Surrogate-model predictions for possibly hypothetical materials (not simulated directly):

| Formula | Symmetry | Theory | Result |
|---|---|---|---|
| Th₄SiAs₃ | P2/c | ML-r2SCAN meta-GGA | plasma energy ħω_p (r2SCAN) 3.9 eV |
| FeCuAsI | P21/m | ML-r²SCAN+rVV10 | unscreened plasma frequency 1.4 eV |
| SrNiPt₁₂Br₄ | Pa3̄ | ML-r2SCAN meta-GGA | unscreened plasma frequency 2.0 eV |
| CaMgSnBi | Pmmm | ML-r²SCAN+rVV10 | unscreened plasma frequency 6.6 eV |
| Cu4TeSe2S | I-4 | ML-r2SCAN meta-GGA | unscreened plasma frequency 4.1 eV |
| Zr₄Sc₃Zn | Imm2 | ML-r2SCAN meta-GGA | unscreened plasma frequency 2.6 eV |
| Mg₂In₃Ni₃As₄ | R3̄m | ML-r2SCAN meta-GGA | unscreened plasma frequency 3.2 eV |
| Cr₃Ni₁₂Al | P4/mmm | ML-r2SCAN meta-GGA | unscreened plasma frequency 2.9 eV |
| GaRuRhO₅ | Pnma | ML-r²SCAN+U | unscreened plasma frequency 1.1 eV |
| Zr₂₃N₁₅O₈ | Pmn2₁ | ML-r2SCAN meta-GGA | unscreened plasma frequency 2.9 eV |
| HfIn2Ni8Sb2 | Cmm2 | ML-r2SCAN meta-GGA | plasma energy ħω_p (r2SCAN) 2.7 eV |
| ScTa2Rh9 | R-3m | ML-r2SCAN meta-GGA | unscreened plasma frequency 4.6 eV |
| Ti₂MoC₃ | Pnma | ML-r2SCAN meta-GGA | unscreened plasma frequency 4.1 eV |
| Sc₂Pt₅B | I4mm | ML-r2SCAN meta-GGA | unscreened plasma frequency 3.4 eV |
| La₄IrZn | F4̄3m | ML-r2SCAN meta-GGA | unscreened plasma frequency 1.5 eV |
| RuRh₂ | P3̄m1 | ML-r2SCAN meta-GGA | unscreened plasma frequency 8.7 eV |
| Al2TiV3 | P4/mmm | ML-r2SCAN meta-GGA | unscreened plasma frequency 2.5 eV |
| Sr2CoNi3O9 | Pmmm | ML-r²SCAN+U | unscreened plasma frequency 2.3 eV |
| TaIr₃ | P6̄m2 | ML-r2SCAN meta-GGA | unscreened plasma frequency 5.3 eV |
| V6PtAl5 | Immm | ML-r2SCAN meta-GGA | unscreened plasma frequency 2.6 eV |
| YCu₅Al₃ | Cmcm | ML-r2SCAN meta-GGA | unscreened plasma frequency 4.5 eV |
| Mg4AgGa3 | Pmma | ML-r2SCAN meta-GGA | unscreened plasma frequency 7.4 eV |
| NiRu₂Pt | P3̄ | ML-r2SCAN meta-GGA | unscreened plasma frequency 4.8 eV |
| SrPd₂As | P4̄ | ML-r2SCAN meta-GGA | unscreened plasma frequency 1.7 eV |